Rough figures, taken from calculations and perturbed at random

formula & symmetry & case & theory & remark & result \\
\hline
wurtzite GaN & - & In substituting for Ga with the Li-on-Ga substitution as its nearest neighbour & approximate HSE06 & - & pair binding energy (In_Ga(0) + Li_Ga(+1) → In_Ga–Li_Ga(+1)) -0.1 eV \\
zircon (ZrSiO4) & - & complex of a vacant oxygen site and a H_i interstitial & approximate HSE06 & - & transition level above valence band (-2/-3) 6.33 eV \\
alpha-Al2O3 & R-3c & nearest-neighbour pair of one Ga atom in place of a host Al atom and the La_Al substitutional defect & approximate HSE06 & - & energy gain upon Ga_Al(0) + La_Al(0) → Ga_Al–La_Al(0) -0.16 eV \\
TiN & Fm-3m & vacancy-mediated Sn diffusion, rock-salt, on Ti's site, paired with a vacancy of Ti & approximate r2SCAN & - & kinetic barrier to long-range diffusion (in all three dimensions) 3.29 eV \\
4H-SiC & - & Cl_C-Si_C complex & approximate HSE06 & - & fixed-charge binding energy for Cl_C(-1) + Si_C(0) → Cl_C–Si_C(-1) -0.19 eV \\
zinc-blende InP & - & substitutional Cd on the In sublattice paired with Cd in place of one In atom & approximate HSE06 & - & binding energy (positive if they attract) (Cd_In(-1) + Cd_In(-1) + h⁺ → Cd_In–Cd_In(-1)) 0.21 eV \\
HfZrO4 & Pc & Al substituting for Hf paired with the Al_Hf substitutional defect at nearest-neighbour distance, an ordered alloy & approximate HSE06 & - & binding energy (positive if they attract) (Fermi level at mid-gap) 0.14 eV \\
m-HfO2 & - & Ba on Hf's site next to a vacancy of O & approximate HSE06 & - & binding energy (positive if they attract) (Ba_Hf(-2) + v_O(-1) → Ba_Hf–v_O(-3)) 0.76 eV \\
bromellite (BeO) & - & B on Be's site next to interstitial H & approximate HSE06 & B_Be–H_i(-4) may not be converged; B_Be(-4) can rearrange into a lower defect; B_Be(-4) may not be converged & pair binding energy for a Fermi level at the conduction band's bottom -0.03 eV \\
wurtzite AlN & - & V_N defect immediately neighbouring Hf on the Al sublattice & approximate HSE06 & - & binding energy in the neutral charge state 2.67 eV \\
zinc-blende ZnSe & F-43m & Al in place of one Zn atom next to In in place of one Zn atom & approximate HSE06 & - & pair binding energy (Al_Zn(+1) + In_Zn(+1) → Al_Zn–In_Zn(+2)) -0.73 eV \\
litharge-type SnO & - & Na occupying one Sn site adjacent to the H_i defect & approximate HSE06 & - & equilibrium binding energy at the conduction band's bottom 0.22 eV \\
hafnon (HfSiO4) & - & nitrogen on the oxygen site & approximate HSE06 & - & location of ε(+2/+1) above the valence band edge 1.11 eV \\
rutile GeO2 & P42/mnm & As_Ge-F_O complex & approximate HSE06 & - & binding energy evaluated at the valence band's top -0.46 eV \\
BN & F-43m & migration of interstitial F, zinc-blende, charge -1 & approximate r2SCAN & r2SCAN's barrier changed by -0.42 eV from the smaller supercell to the larger, so it may not be converged in the cell's size & migration barrier (in all three dimensions) 1.38 eV \\
Ru & - & Nb on Ru moving with a neighbouring V_Ru, hcp & approximate r2SCAN & - & migration barrier (in all three dimensions) 2.47 eV \\
bixbyite Y2O3 & - & C_O–V_O complex in charge state -2 & approximate r2SCAN & At the highest saddle the closed shell isn't the lowest electronic state & migration energy (in all three dimensions) 2.6 eV \\
zinc-blende SiGe & F-43m & nearest-neighbor pair of a F_i interstitial and a B_Ge substitution, an ordered alloy & approximate HSE06 & B_Ge–F_i can rearrange into a lower defect; F_i can rearrange into a lower defect & binding energy for B_Ge(-1) + F_i(-1) → B_Ge–F_i(-2) -0.21 eV \\
Cu2O & Pn-3m & N(i) [+1], cuprite, unpaired electrons: 2 & approximate r2SCAN & - & migration barrier (in all three dimensions) 1.11 eV \\
diamond cubic Si & - & phosphorus on the silicon site paired with substitutional antimony on the silicon sublattice & approximate HSE06 & - & binding energy with the Fermi level at the conduction band's bottom 0.36 eV \\
α-quartz SiO2 & - & Li atom at an interstitial site beside C replacing an O atom & approximate HSE06 & - & pair binding energy at total charge -1 2.84 eV \\
β-Si3N4 & P63/m & Ti substituting for Si in the first coordination shell of the P-on-Si substitution & approximate HSE06 & some electrons of P_Si–Ti_Si(-4) may be the host's own; P_Si–Ti_Si(-4) may not be converged; some electrons of P_Si(-3) may be the host's own & binding energy (positive if they attract) (P_Si(-3) + Ti_Si(-1) → P_Si–Ti_Si(-4)) -0.61 eV \\
monoclinic ZrO2 & - & single Ta atom replacing Zr as a nearest neighbour of Ga substituting for Zr & approximate HSE06 & some electrons of Ga_Zr–Ta_Zr(-3) may be the host's own & binding energy of the pair in charge state -3 0.38 eV \\
zinc-blende BAs & - & vanadium diffusing interstitially, q=0, unpaired electrons: 1 & approximate HSE & If the spin changes on the way, to 3 unpaired electrons, the barrier in r2SCAN could be as low as 2.75 eV; If the spin changes on the way, to 3 unpaired electrons, the barrier in HSE06 could be as low as 2.60 eV & E_mig for 3D diffusion 3.06 eV \\